# Predictions of a model fitted to DFT for known or invented materials

1. melt-quenched amorphous Te₀.₇₇Si₀.₁₃Ga₀.₁: ML-HSE (remark: a learned potential made the glass) estimated gap without tail states 1.41 eV
2. melt-quenched amorphous Se₀.₆₂Si₀.₂₆As₀.₁₂: ML-HSE (remark: a learned potential made the glass) estimated gap without tail states 2.79 eV
3. melt-quenched amorphous Si₀.₆₅La₀.₂₃Ti₀.₁₂O₁.₈₉: ML-HSE (remark: a learned potential made the glass) estimated gap with tail states 4.92 eV
4. melt-quenched amorphous Si₀.₅₇Sr₀.₂₉Ta₀.₁₄O₁.₇₈: ML-r²SCAN (remark: a learned potential made the glass) estimated gap with tail states 4.12 eV
5. melt-quenched amorphous Si₀.₆₁Te₀.₂₆Ge₀.₀₈Se₀.₀₅: ML-HSE (remark: a learned potential made the glass) estimated gap without tail states 1.71 eV
6. melt-quenched amorphous Te₀.₆₂As₀.₂Sb₀.₁₈: ML-HSE (remark: a learned potential made the glass) estimated gap without tail states 1.21 eV
7. melt-quenched amorphous Al₀.₇₉Si₀.₂₁O₁.₆: ML-r²SCAN (remark: a learned potential made the glass) estimated gap with tail states 4.29 eV
8. melt-quenched amorphous Se₀.₄₁Te₀.₂₉As₀.₁₈Si₀.₁₂: ML-HSE (remark: a learned potential made the glass) estimated gap without tail states 1.91 eV